Ba$_{2}$ZnN$_{2}$(110) [I4/mmm]/CoSi$_{2}$(111) [Fm$\bar{3}$m] by ML-r2SCAN+rVV10 (remark: this method failed a lab check) -> work of interfacial separation 1.78 J m⁻²